# Predictions of a model fitted to DFT for possibly hypothetical materials

ordered CdSe0.75S0.25 (space group Pmn2_1, no. 31), Se_i center
functional: ML-DFT-HSE06
remark: further charges may be stable
(0/1+) donor level above the valence band: 0.43 eV

InP2RbS7 (space group P2_1/m, no. 11), H_i center
functional: ML-DFT-HSE06
remark: further charges may be stable
(0/1+) donor level above the valence band: 1.94 eV

Ga2O5Ta (space group Pna2_1, no. 33), Ga_i center
functional: ML-r²SCAN with HSE06 band edges
remark: further charges may be stable
(0/1+) donor level above the valence band: 3.27 eV

InSe3 (space group P-42_1m, no. 113), V_Se center
functional: ML-DD-RSH-CAM
remark: further charges may be stable
(0/1+) donor level above the valence band: 0.58 eV

ordered KMgSb0.5P0.5 (space group P4mm, no. 99), O_P center
functional: ML-r²SCAN+rVV10 with HSE06 band edges
remark: further charges may be stable
(0/1+) donor level above the valence band: 1.33 eV

Bi2O13P4 (space group C2/c, no. 15), Zr_Bi center
functional: ML-r²SCAN with HSE06 band edges
remark: further charges may be stable
(0/1+) donor level above the valence band: 4.48 eV

CrSi2 (space group P6_222, no. 180), P_Si center
functional: ML-r²SCAN with HSE06 band edges
remark: further charges may be stable
(0/1+) donor level above the valence band: 1.12 eV

In3AlSb4 (space group P-43m), Sb on In's site
functional: ML-r²SCAN+rVV10 with HSE06 band edges
remark: further charges may be stable
(0/1+) donor level above the valence band: 0.70 eV